According to ML-r²SCAN+U, orthorhombic K2CoSiO4 in No. 29 has an electron effective mass of 0.58 m_e.
At the ML-r²SCAN+rVV10 level, Na11CdAgBr12F2 in Fm-3m shows an electron effective mass of 0.41 m_e.
At the ML-r²SCAN+rVV10 level, RbNaZn2Sb2 in P-3m1 shows an electron effective mass of 0.204 m_e.
At the ML-r²SCAN+U level, tetragonal IrZrVO6 in No. 102 shows an electron effective mass of 3.3 m_e.
At the ML-r²SCAN level, monoclinic BiRhO3 in No. 12 shows an electron effective mass of 0.76 m_e.
At the ML-r²SCAN+rVV10 level, orthorhombic K3Tl2Cr3Cu3S14 in No. 63 shows an electron effective mass of 4.2 m_e.
At the ML-r²SCAN+rVV10 level, tetragonal K4Sn3GeO6 in No. 139 shows an electron effective mass of 0.48 m_e.
According to ML-r²SCAN+rVV10, triclinic Sr2SmInGaS7 in No. 2 has an electron effective mass of 2.02 m_e.
According to ML-r²SCAN+rVV10, rhombohedral Mg3MoO6 in No. 148 has an electron effective mass of 3.0 m_e.
According to ML-r²SCAN, monoclinic Na3Tl4V6In3MoO26 in No. 4 has an electron effective mass of 12.5 m_e.
According to ML-r²SCAN+U, triclinic TlMnO(PO4) in No. 2 has an electron effective mass of 2.57 m_e.
According to ML-r²SCAN+rVV10, tetragonal Sc2Hf2O7 in No. 82 has an electron effective mass of 1.94 m_e.
According to ML-r²SCAN+U, monoclinic Li2Mn2UO6 in No. 12 has an electron effective mass of 12.2 m_e.
According to ML-r²SCAN+rVV10, wadeite (K2ZrSi3O9) has an electron effective mass of 0.64 m_e.
According to ML-r²SCAN, SrN4H in F-43m has an electron effective mass of 2.36 m_e.
According to ML-r²SCAN, rhombohedral Cs2RbAlF6 in No. 166 has an electron effective mass of 0.46 m_e.